# Surrogate-model predictions for known or invented materials (not calculations)

## KMnO5P (space group P212121)
ML-HSE06 results
predicted minimum direct energy gap: 3.14 eV